Properties predicted by machine learning for materials that may not exist

ML-r2SCAN+rVV10 run on YPtSb (110) deposited on BiInO3 (100) (remark: this method failed a lab check) finished: W_sep = 1.76 J/m2
ML-r2SCAN+rVV10 run on TiO2 (100) (P4_2/mnm) deposited on Cu2GeS3 (010) (remark: this method failed a lab check) finished: W_sep = 0.61 J/m2
ML-r2SCAN+rVV10 run on NdMg2 (110) deposited on Nb5Se4 (110) (remark: this method failed a lab check) finished: W_sep = 1.60 J/m2
ML-r2SCAN+rVV10 run on Cmcm BaPd(010) on Fdd2 Y3Ge5(010) (remark: this method failed a lab check) finished: W_sep = 1.23 J/m2
ML-r2SCAN+rVV10 run on P63/mmc AuSn(10-11) on Cmc21 Rb2Se3(110) (remark: this method failed a lab check) finished: W_sep = 0.57 J/m2
ML-r2SCAN+rVV10 run on PtCoO2 (01-12) deposited on PtSe2 (0001) (remark: this method failed a lab check) finished: W_sep = 0.81 J/m2
ML-r2SCAN+rVV10 run on SrTe (100) deposited on Sb2S3 (100) (remark: this method failed a lab check) finished: W_sep = 0.29 J/m2
ML-r2SCAN+rVV10 run on Ag2F (10-10) deposited on Mg (10-10) (remark: this method failed a lab check) finished: W_sep = 2.76 J/m2
ML-r2SCAN+rVV10 run on Ca2AsI (10-11) deposited on cubic GaN (110) (remark: this method failed a lab check) finished: W_sep = 0.79 J/m2
ML-r2SCAN+rVV10 run on Hf (10-11) deposited on BaSiO3 (001) (remark: this method failed a lab check) finished: W_sep = 1.18 J/m2
ML-r2SCAN+rVV10 run on Im-3m Cs(111) on R-3m Ca2Pt3O8(0001) (remark: this method failed a lab check) finished: W_sep = 1.66 J/m2
ML-r2SCAN+rVV10 run on R-3m Ba3Nb2O8(01-12) on Fd-3m C(100), fit 4 (remark: this method failed a lab check) finished: W_sep = 1.35 J/m2
ML-r2SCAN+rVV10 run on CrN (100) deposited on FeGa3 (101) (remark: this method failed a lab check) finished: W_sep = 1.98 J/m2
ML-r2SCAN+rVV10 run on Au (111) deposited on WB (001) (remark: this method failed a lab check) finished: W_sep = 2.62 J/m2
ML-r2SCAN+rVV10 run on Nb (100) deposited on CoSi (110) (remark: this method failed a lab check) finished: W_sep = 4.19 J/m2
ML-r2SCAN+rVV10 run on RuAl (110) deposited on ScVO4 (100) (remark: this method failed a lab check) finished: W_sep = 1.23 J/m2